Estimated by a model fitted to DFT

1. hexagonal Be(0001)/tetragonal V5Si3(110): ML-r²SCAN+rVV10 work of separation 3.71 J m⁻²
2. P6/mmm AlB2(10-11) on P-3m1 Ge2Sb2Te5(0001): ML-r²SCAN+rVV10 (remark: this method failed a lab check: work of separation) work of separation 0.39 J m⁻²
3. cubic Fe(100)/monoclinic HfSe3(001): ML-r²SCAN+rVV10 (remark: this method failed a lab check: work of separation) work of separation 1.63 J m⁻²
4. rhombohedral Mo3Te4(10-11)/cubic Nb(110): ML-r²SCAN+rVV10 work of separation 2.24 J m⁻²
5. cubic V3Si(110)/orthorhombic Ti2Se(100): ML-r²SCAN+rVV10 work of separation 3.98 J m⁻²
6. monoclinic TaON(100)/cubic KI(100): ML-r²SCAN+rVV10 work of separation 0.61 J m⁻²
7. P63mc AlN(11-20) on C2/c Nb2O5(100): ML-r²SCAN+rVV10 work of separation 2.5 J m⁻²
8. hexagonal C(0001)/cubic Mo(111): ML-r²SCAN+rVV10 work of separation 1.1 J m⁻²
9. tetragonal Zr3Te(100)/cubic LaCd(100): ML-r²SCAN+rVV10 work of separation 2.35 J m⁻²
10. orthorhombic Nb3B4(001)/cubic ThTe(100): ML-r²SCAN+rVV10 work of separation 3.72 J m⁻²
11. F-43m InAs(100) on R-3m KBiS2(10-14): ML-r²SCAN+rVV10 work of separation 0.68 J m⁻²
12. hexagonal PtSn(10-11)/cubic HfRu(111): ML-r²SCAN+rVV10 work of separation 3.79 J m⁻²
13. monoclinic LaNbO4(010)/TiO2(100) [P42/mnm]: ML-r²SCAN+rVV10 work of separation 0.58 J m⁻²
14. cubic MgPd(110)/hexagonal LaBr3(10-10): ML-r²SCAN+rVV10 (remark: this method failed a lab check: work of separation) work of separation 0.41 J m⁻²
15. cubic Nb3Te(110)/monoclinic ZrS3(001): ML-r²SCAN+rVV10 (remark: this method failed a lab check: work of separation) work of separation 3.57 J m⁻²
16. P4/nmm TaMoN(001) on Pmn21 AgCd2GaS4(100): ML-r²SCAN+rVV10 (remark: this method failed a lab check: work of separation) work of separation 1.16 J m⁻²
17. cubic Ge(110)/cubic PtP2(100): ML-r²SCAN+rVV10 work of separation 2.17 J m⁻²
18. orthorhombic BaPd(111)/hexagonal AgAlO2(11-20): ML-r²SCAN+rVV10 (remark: this method failed a lab check: work of separation) work of separation 1.4 J m⁻²
19. P4/nmm LaOF(101) on Pm-3m Ca3SnO(110): ML-r²SCAN+rVV10 work of separation 0.58 J m⁻²
20. Ce(001) on top of CaSnO3(001) (orthorhombic perovskite type): ML-r²SCAN+rVV10 (remark: this method failed a lab check: a work of adhesion's change between two substrates) work of separation 3.62 J m⁻²
21. cubic MgAu(111)/cubic HfN(100): ML-r²SCAN+rVV10 work of separation 1.72 J m⁻²
22. cubic ZrIr3(111)/tetragonal W5Si3(110): ML-r²SCAN+rVV10 work of separation 5.13 J m⁻²
23. cubic LaZn(110)/hexagonal Ho(10-11): ML-r²SCAN+rVV10 work of separation 2.07 J m⁻²
24. orthorhombic YGe3(010)/orthorhombic ScGe(010): ML-r²SCAN+rVV10 work of separation 2.72 J m⁻²
25. hexagonal Lu(0001)/rhombohedral Ni3C(01-12): ML-r²SCAN+rVV10 work of separation 4.35 J m⁻²
26. cubic YZn(111)/hexagonal Y5Ge3(10-10): ML-r²SCAN+rVV10 work of separation 2.32 J m⁻²
27. Pnma Ca2Si(001) on Pnma YCuS2(101): ML-r²SCAN+rVV10 work of separation 1.24 J m⁻²
28. hexagonal ZrNi3(0001)/cubic AlSb(111)B: ML-r²SCAN+rVV10 (remark: this method failed a lab check: work of separation) work of separation 2.23 J m⁻²
29. orthorhombic ZrSi2(001)/orthorhombic As2SO6(001): ML-r²SCAN+rVV10 (remark: this method failed a lab check: work of separation) work of separation 1.01 J m⁻²
30. Pm-3m TiIr3(110) on R-3m Ba3V2O8(01-15): ML-r²SCAN+rVV10 (remark: this method failed a lab check: work of separation) work of separation 1.45 J m⁻²
31. Pm-3m Ti3AlC(110) on Pm-3m ThRh3(111): ML-r²SCAN+rVV10 work of separation 4.46 J m⁻²
32. tetragonal W5Si3(110)/orthorhombic FeAl6(111): ML-r²SCAN+rVV10 work of separation 3.39 J m⁻²